## Sb(0001) on NaTaO3(001) (orthorhombic perovskite structure)
ML-r²SCAN+rVV10 with HSE06 band edges results
n-type Schottky barrier: 0.57 eV